Machine-learning estimates, not calculations

crystal, theory, remark, interfacial work of separation [J m⁻²]
I4/m Zr5Te4(100) on Ama2 Sr2GeSe4(010), estimated r²SCAN+rVV10, this method failed a lab check: work of separation, 0.61
hexagonal CaIn2P2(0001) on an antifluorite K2S(111) substrate, estimated r²SCAN+rVV10, -, 0.34